Predictions of a model fitted to DFT for real and hypothetical materials

[ML-r2SCAN] Sr3Y2Si3 (space group C2/c, monoclinic): αV/3 at room temperature = 12 ppm/°C
[ML-r2SCAN] Ta8NiRu4Pt3 (space group P3m1, trigonal): αV/3 at room temperature = 7 ppm/°C
[ML-r2SCAN, quasi-harmonic to first order] Mg2Si5N8 (space group P21): αV/3 at room temperature (r2SCAN) = 3 ppm/°C
[ML-r2SCAN] LaZrF7 (space group C2/m, monoclinic): αV/3 at room temperature = 11 ppm/°C
[ML-r2SCAN, quasi-harmonic to first order] Li4Sr3Hf2N6 (space group C2/m): αV/3 at room temperature (r2SCAN) = 12 ppm/°C
[ML-r2SCAN, quasi-harmonic to first order] ThSc2Pb7C2 (space group P3m1, trigonal): αV/3 at room temperature (r2SCAN) = 14 ppm/°C
[ML-r2SCAN+rVV10] In2GeTe (space group I-42d, tetragonal): αV/3 at room temperature = 7 ppm/°C
[ML-r2SCAN, quasi-harmonic to first order] Mg9Be4Hg3S16 (space group Ima2): αV/3 at room temperature (r2SCAN) = 6 ppm/°C